Estimates for ideal, clean interfaces

compound & theory & work of separation [J/m²] \\
\hline
cubic KTaO$_{3}$(110) on a tetragonal ZnGeAs$_{2}$(110) substrate & ML-predicted r2SCAN+rVV10 & 0.98 \\